All results below come from a machine-learned surrogate that estimates what the named method would give; none is a calculation or measurement. Some random noise has been added.

The table lists the ML-predicted r2SCAN+rVV10 film-substrate work of separation (including relaxation, with the impurity remaining on the surface where it is more stable) for the Ni(111)-on-ZrN(110) (rock salt structure) interface carrying F at a coverage of 0.47 ML (remark: this method has passed no lab check, and failed one on pairs that react) as 0.74 J/m2.
We consider La(111) deposited over S at an areal density of 12.8 nm^-2 on B-ended ZrB2(0001) (aluminium diboride structure) (remark: not checked against measurements), for which the ML-predicted r2SCAN separation energy per unit area (after relaxation, impurity kept on the side that minimizes the energy) is 0.7 J/m².
The ML-predicted r2SCAN+rVV10 result for the separation energy per unit area (after relaxation, impurity kept on the side that minimizes the energy) of the Pb(111)/ruthenium diboride-type RuB2(110) interface after the addition of 8.2 H atoms per square nanometre (remark: this method has passed no lab check, and failed one on pairs that react) is about 0.8 J/m².
Using ML-predicted r2SCAN+rVV10, we find that the relaxed separation work (lower of the values for leaving the impurity on the film or on the substrate) for a film of Cu(111) on TiN(001) (rock salt structure) with 2.8 atoms/nm² of F at the interface (remark: this method has passed no lab check, and failed one on pairs that react) is 0.9 J/m².
Checked the ML-predicted r2SCAN relaxed work of separation for the Cr(110)/sinoite-type Si2N2O(110) junction incorporating 4.0 atoms/nm² of Zr (remark: not checked against measurements) and got 2.9 J/m2.
The ML-predicted r2SCAN prediction for the impurity-modified work of separation of rhombohedral perovskite-type LaAlO3(11-20) covered first with Cl at 0.19 monolayer coverage and then with Ir(001) (remark: not checked against measurements) is 0.56 J/m2.
For reference, the ML-predicted r2SCAN+rVV10 relaxed film-substrate work of separation for Cu(001) on C-ended tungsten carbide-type WC(0001) with C at a coverage of 0.50 ML trapped beneath the film (remark: this method has passed no lab check, and failed one on pairs that react) is about 1.8 J/m².
Evaluating the relaxed film-substrate work of separation for an interface holding F impurities at 9.1e14 cm⁻² between Ag(001) and SrO(001) (rock salt structure) (remark: this method failed a lab check: a work of adhesion's change between two substrates) with ML-predicted r2SCAN+rVV10 gives 1.1 J/m2.
As for an overlayer of Ni(001) on bixbyite-type In2O3(110) with 1.2e15 atoms/cm² of Cr at the buried interface (remark: this method failed a lab check: a work of adhesion's change between two substrates), the relaxed separation work with ML-predicted r2SCAN+rVV10 comes out at about 3.53 J/m2.
In the case of the interface between Ag(001) and Ta-ended TaN(0001) (ε-TaN structure) containing 2.6 N atoms per square nanometre (remark: this method has passed no lab check, and failed one on pairs that react), the separation energy per unit area (after relaxation, impurity kept on the side that minimizes the energy) from ML-predicted r2SCAN+rVV10 is about 2.7 J/m².
The relaxed separation energy per unit area obtained with ML-predicted r2SCAN for a film of TiN(001) on Ti-ended 312 MAX-type Ti3AlC2(0001) with an amount of S equivalent to 1/3 ML at the interface (remark: not checked against measurements) is 0.99 J/m2.
Checked the ML-predicted r2SCAN+rVV10 work of separation after relaxation for a layer of Cu(111) on a substrate of MoO2(-101) (tugarinovite structure) with F at 0.67 monolayer coverage sandwiched between them (remark: this method has passed no lab check, and failed one on pairs that react) and got 2.01 J/m2.
Result for the RuAl(110)/YOF(0001) (rhombohedral oxyfluoride structure) interface with 1.2e15 atoms/cm² of H (remark: this method failed a lab check: a work of adhesion's change between two substrates), ML-predicted r2SCAN+rVV10 level, interfacial work of separation (both surfaces relaxed, impurity retained by the one that binds it more strongly): about 0.22 J/m2.
For the relaxed film-substrate work of separation for Rh(001) bonded to SiO2(0001) (quartz structure) with O at a dose of 2.9e14 cm^-2 in between (remark: not checked against measurements), the ML-predicted r2SCAN value is 0.0 J/m².
